Estimates for ideal, clean interfaces

Pm3̄m LaAlO₃(100) deposited on Cmc2₁ Bi₂SiO₅(100) by ML-predicted r2SCAN+rVV10 → work of separation 2.3 J/m²
Fm-3m Pt(111) on P42/mnm TaO2(110) by ML-predicted r2SCAN+rVV10 → work of separation 2.3 J/m²
R3̄m HgIn(101̄4) deposited on Fm3̄m PbSe(100) by ML-predicted r2SCAN+rVV10 (remark: this method failed a lab check: work of separation) → work of separation 0.6 J/m²
Cmce CoGe2(110) on Pm-3m YPt3(100) by ML-predicted r2SCAN+rVV10 → work of separation 3.9 J/m²
P3̄1m SrSb₂O₆(101̄1) deposited on R3̄c TeO₃(011̄2) by ML-predicted r2SCAN+rVV10 → work of separation 1.7 J/m²
Pnma TiB(101) on Fm-3m Ca(110) by ML-predicted r2SCAN+rVV10 → work of separation 2.3 J/m²
film of La(001) on fluorite-type ThO₂(111) by ML-predicted r2SCAN+rVV10 (remark: this method failed a lab check: a work of adhesion's change between two substrates) → work of separation 1.3 J/m²
Cmcm Y₃Ge₄(001) deposited on Pnma IrSi(010) by ML-predicted r2SCAN+rVV10 → work of separation 2.7 J/m²
Pm-3m TbHg(100) on R-3m BaGeF6(10-10) by ML-predicted r2SCAN+rVV10 (remark: this method failed a lab check: work of separation) → work of separation 2.8 J/m²
I4/mcm CuAl₂(110) deposited on Fm3̄m ThN(111) by ML-predicted r2SCAN+rVV10 → work of separation 2.9 J/m²
Pm3̄m NiAl(110) deposited on P4/nmm AgLaOS(001) by ML-predicted r2SCAN+rVV10 (remark: this method failed a lab check: work of separation) → work of separation 1.8 J/m²
P-3m1 Ni2In3(01-11) on Fd-3m YNi2(111) by ML-predicted r2SCAN+rVV10 → work of separation 2.9 J/m²
film of CoAl(110) on TiO₂(110) (rutile type) by ML-predicted r2SCAN+rVV10 (remark: this method failed a lab check: a work of adhesion's change between two substrates) → work of separation 1.3 J/m²
Immm RbO(001) deposited on I4/mmm La₂O₂Te(103) by ML-predicted r2SCAN+rVV10 → work of separation 0.3 J/m²
F-43m InP(111)B on Fm-3m Li2Se(111) by ML-predicted r2SCAN+rVV10 → work of separation 0.7 J/m²
Fm3̄m VH₂(111) deposited on P3̄m1 Ba₅Nb₄O₁₅(0001) by ML-predicted r2SCAN+rVV10 (remark: this method failed a lab check: work of separation) → work of separation 0.5 J/m²
Fd3̄m PrMg₂(100) deposited on Pm3̄m CoAl(100) by ML-predicted r2SCAN+rVV10 → work of separation 3.8 J/m²
Pm3̄m ZrIr₃(100) deposited on Cmcm YSi(001) by ML-predicted r2SCAN+rVV10 → work of separation 4.6 J/m²
P4/mmm NbIr(101) on Pnma SrNbO3(010) by ML-predicted r2SCAN+rVV10 → work of separation 2.7 J/m²
Pnma NdBO₃(100) deposited on Fm3̄m SrO(100) by ML-predicted r2SCAN+rVV10 → work of separation 0.8 J/m²
P6₃/mmc WB₂(101̄2) deposited on Fm3̄m VN(100) by ML-predicted r2SCAN+rVV10 → work of separation 2.8 J/m²
Fm-3m Cs2PbCl6(111) on Fm-3m Rb2O(111) by ML-predicted r2SCAN+rVV10 → work of separation 0.8 J/m²
Fddd TiSi₂(001) deposited on Im3̄m Li(100) by ML-predicted r2SCAN+rVV10 → work of separation 1.6 J/m²
R3̄m KErTe₂(101̄4) deposited on Pmn2₁ Ag₃PSe₄(010) by ML-predicted r2SCAN+rVV10 → work of separation 0.4 J/m²